Approximate values from a learned model for real and hypothetical materials (not calculations).

crystal, theory, remark, unrelaxed work of separation [J/m²]
"film of Hf3Cu on Al2O3, interfacial oxygen 2 nm⁻²", ML-r2SCAN, a learned potential made the glass, 3.3